These calculated values have been blurred a little, so none is exact

SiC (carborundum) (F-43m), B diffusing interstitially, 3C, q = +1 by approximate HSE06 (remark: The lowest form's or the saddle's largest moves, in the smaller cell and then in HSE06, add up to over 0.8 Å, so HSE06's value is less sure) => E<sub>m</sub> (3D) 1.71 eV
C (carbon) (Fd-3m), S diffusing interstitially, diamond-cubic, q = 0 by approximate HSE06 => E<sub>m</sub> (3D) 3.68 eV
TiO<sub>2</sub> (titanium(IV) oxide) (I4<sub>1</sub>/amd), Cu diffusing interstitially, anatase, q = +1 by approximate HSE06 => E<sub>m</sub> (3D) 0.36 eV
GaP (F-43m), Mo migration by the interstitial mechanism, zinc-blende, charge 0 by approximate r2SCAN (remark: If the spin changes on the way, to 4 unpaired electrons, the barrier in r2SCAN could be as low as 1.72 eV; If the spin changes on the way, to 4 unpaired electrons, the barrier in HSE06 could be as low as 1.74 eV; If the spin changes on the way, to 2 unpaired electrons, the barrier in r2SCAN in the smaller cell could be as low as 2.10 eV) => E<sub>m</sub> (3D) 2.17 eV
ZrO<sub>2</sub> (zirconium(IV) oxide) (P2<sub>1</sub>/c), vacancy-mediated N diffusion on the O sublattice, monoclinic, q = +1 by approximate HSE06 => barrier to migration along the (1 0 0) plane 2.32 eV
YOF (yttrium oxide fluoride) (R-3m), Ru diffusing interstitially, rhombohedral, q = +2 by approximate HSE06 (remark: r2SCAN's barrier changed by +0.42 eV from the smaller supercell to the larger, so it may not be converged in the cell's size; In r2SCAN the search met a form with two or more host atoms on other elements' sites, 3.0 eV under the path's top; If the spin changes on the way, to 2 unpaired electrons, the barrier in r2SCAN could be as low as 4.18 eV; If the spin changes on the way, to 2 unpaired electrons, the barrier in HSE06 could be as low as 4.18 eV) => barrier to migration along the (0 0 1) plane 4.78 eV
GaN (gallium mononitride) (P6<sub>3</sub>mc), Sn diffusing interstitially, wurtzite, q = +4 by approximate r2SCAN (remark: In r2SCAN a form with the displaced host atom further from the guest, or the host further rearranged, lies up to 0.5 eV below the lowest compact form) => barrier to migration along the (0 0 1) plane 2.21 eV
CaF<sub>2</sub> (calcium difluoride) (Fm-3m), vacancy-mediated In diffusion on the Ca sublattice, fluorite-type, q = -1 by approximate r2SCAN => E<sub>m</sub> (3D) 2.61 eV
BeO (P63mc), Br migration by the interstitial mechanism, wurtzite, charge +1 by approximate HSE06 => barrier to migration along the (0 0 1) plane 2.13 eV
CoSi<sub>2</sub> (cobalt disilicide) (Fm-3m), vacancy-mediated Nb diffusion on the Co sublattice, fluorite-type by approximate r2SCAN => E<sub>m</sub> (3D) 2.9 eV
ZrSiO<sub>4</sub> (zirconium(IV) silicate) (I4<sub>1</sub>/amd), La diffusing interstitially, zircon-type, q = +3 by approximate r2SCAN (remark: In r2SCAN a form with the displaced host atom further from the guest, or the host further rearranged, lies up to 0.2 eV below the lowest compact form) => migration barrier height along [0 0 1] 1.51 eV
Ga<sub>2</sub>O<sub>3</sub> (gallium sesquioxide) (C2/m), Au diffusing interstitially, β-phase, q = +1 by approximate r2SCAN => migration barrier height along [0 1 0] 0.53 eV
MgO (magnesium monoxide) (Fm-3m), B diffusing interstitially, rock-salt, q = -1, unpaired electrons: 2 by approximate HSE06 => E<sub>m</sub> (3D) 2.87 eV
Si<sub>3</sub>N<sub>4</sub> (trisilicon tetranitride) (P6<sub>3</sub>/m), Ag diffusing interstitially, β-phase, q = 0, unpaired electrons: 1 by approximate HSE06 => migration barrier height along [0 0 1] 0.41 eV
Si (elemental silicon) (Fd-3m), vacancy-mediated Ge diffusion on the Si sublattice, diamond-cubic, q = 0 by approximate HSE06 => E<sub>m</sub> (3D) 0.77 eV
ZnO (zinc monoxide) (P6<sub>3</sub>mc), Pd diffusing interstitially, wurtzite, q = +1, unpaired electrons: 1 by approximate r2SCAN => barrier to migration along the (0 0 1) plane 0.35 eV
LaAlO<sub>3</sub> (lanthanum aluminium oxide) (R-3c), H diffusing interstitially, rhombohedral, q = -1 by approximate HSE06 => barrier to migration along the (0 0 1) plane 1.2 eV